At ambient conditions the ML-estimated energy of formation of ZnSb2Br2O3 is -1.28 eV per atom.

Lab notebook, p. 12: CaLaNi2O6, ML-estimated volume per atom V₀ = 10.72 Å³